ML estimates:

With ML-r2SCAN+rVV10 with HSE06 band edges, we obtain for the Ga2O3(100) (β-gallia type)/Ag(001) interface an electron barrier of 0.35 eV.
Calculations on the wolframite-structured MgWO4(−111)/Ni(001) interface with ML-r2SCAN+rVV10 with HSE06 band edges yield an electron barrier of 0.94 eV.
With ML-r2SCAN+rVV10 with HSE06 band edges, we obtain for the β-YF3-structured YF3(010)/Fe(110) interface an electron barrier of 3.59 eV.
Calculations on the lithium niobate-structured LiTaO3(11−20)/Pb(111) interface with ML-r2SCAN+rVV10 with HSE06 band edges yield an electron barrier of 0.94 eV.